Estimates for ideal, clean interfaces

ML-r²SCAN+rVV10 gives Ti$_{2}$GaN(0001) covered by NbP(103) a work of separation (WoS) of 4.4 J/m2.
ML-r²SCAN+rVV10 predicts that Ba$_{3}$P$_{2}$O$_{8}$(0001) covered by MoSe$_{2}$(0001) has a work of separation (WoS) of 0.3 J/m2.
ML-r²SCAN+rVV10 predicts that SrPd$_{5}$(10$\bar{1}$0) covered by TmAu(100) has a work of separation (WoS) of 4.2 J/m2.
ML-r²SCAN+rVV10 gives AlNbO$_{4}$(001) covered by VTc(111) (remark: this method failed a lab check: work of separation) a work of separation (WoS) of 1.6 J/m2.
ML-r²SCAN+rVV10 predicts that Bi$_{2}$Ru$_{2}$O$_{7}$(100) covered by Nb$_{2}$B$_{3}$(010) has a work of separation (WoS) of 3.6 J/m2.
ML-r²SCAN+rVV10 gives Rh(110) covered by Co$_{2}$AlSi$_{2}$(0001) a work of separation (WoS) of 4.8 J/m2.
ML-r²SCAN+rVV10 gives Ba$_{3}$P$_{4}$(110) covered by Ir(100) (remark: this method failed a lab check: work of separation) a work of separation (WoS) of 2.9 J/m2.
ML-r²SCAN+rVV10 gives I4/mmm TiGa3(112) on Pm-3m LaPb3(110) a work of separation (WoS) of 1.5 J/m2.